Within ML-r²SCAN+U, Na3Ni2O6Sb in P21/c is found to have a vibrational Helmholtz free energy at 100 K of 60.4 meV per atom.
Within ML-r²SCAN+rVV10, Ba2InGaS5 in Cmc21 is found to have a vibrational Helmholtz free energy at 100 K of 26.8 meV per atom.
Bi3Te8V in R-3m was studied in ML-r²SCAN+rVV10, where its vibrational Helmholtz free energy at 100 K equals 7.1 meV per atom.
Ba4Sr2Ca3MoW2O18 in P21/c was studied in ML-r2SCAN meta-GGA, where its vibrational Helmholtz free energy at 100 K equals 53.3 meV per atom.
Within ML-r²SCAN+rVV10, BaNb3S12Se3Sr2 in Cm is found to have a vibrational Helmholtz free energy at 100 K of 33.7 meV per atom.
Within ML-r²SCAN+U, HfMnO8P2 in P-43m is found to have a vibrational Helmholtz free energy at 100 K of 87.3 meV per atom.
Within ML-r2SCAN meta-GGA, ClCsF4 in Immm is found to have a vibrational Helmholtz free energy at 100 K of 32.2 meV per atom.
Within ML-r2SCAN meta-GGA, Ti3CrHg3N8 in P1 is found to have a vibrational Helmholtz free energy at 100 K of 64.2 meV per atom.